Machine-learning estimates, not calculations

surrogate r2SCAN+rVV10 run on BaTe(100) covered by ScAl3(100) (remark: this method failed a lab check: work of separation) finished: work of separation = 0.53 J/m²